Machine-learning estimates for materials that may not exist (not calculations)

Formula & Symmetry & System & Theory & VBM depth below vacuum [eV] \\
\hline
monoclinic BiFeSbO5(001) surface & C2/c & from the bulk band edges & ML-r²SCAN+U & 4.9 \\
orthorhombic bismuth cadmium vanadium oxide (BiCd2VO6) & Cmc21 & (001) facet, from the bulk band edges & ML-HSE06 hybrid DFT & 7.2 \\
Pd3Si2S6 & R-3m & (0001) surface, from the bulk band edges & ML-HSE06 hybrid DFT & 6.7 \\
triclinic platinum gadolinium fluoride (PtGdF6) & P-1 & (10-1) facet, from the bulk band edges & ML-HSE06 hybrid DFT & 8.5 \\